Within ML-r2SCAN meta-GGA, HgCd3Er2S7 in Pnma is found to have an ε_elec from r2SCAN of 6.48. Within ML-HSE06 hybrid DFT, KHf2As3O12 in R-3c is found to have an optical permittivity ε_opt of 2.78.